Output of a DFT surrogate for known or invented materials.

We ran ML-r²SCAN+rVV10 on a two-layer VSe2Br2 slab (remark: this method failed a lab check) and found that its work of adhesion is 0.229 J/m2.
When a two-layer TiNi2Te2 slab is calculated with ML-r²SCAN+rVV10 (remark: this method failed a lab check), the work of adhesion is 0.380 J/m2.